CsTi2OTe2 in P312 by ML-r²SCAN -> modulus of rigidity (G) 17.6 GPa